Estimated by a model fitted to DFT

a NbRh3(100)/Zr5Ge3(10-10) stack was studied in ML-predicted r2SCAN+rVV10, where its work of separation equals 4.75 J/m². Within ML-predicted r2SCAN+rVV10, a RuB2(110)/ilmenite-type CaSnO3(01-12) stack (remark: this method failed a lab check: work of separation) is found to have a work of separation of 2.01 J/m². a Sr3As4(110)/CuCrO2(1-102) stack was studied in ML-predicted r2SCAN+rVV10, where its work of separation equals 1.01 J/m². a TaAs(101)/YVO4(100) stack was studied in ML-predicted r2SCAN+rVV10 (remark: this method failed a lab check: work of separation), where its work of separation equals 1.26 J/m².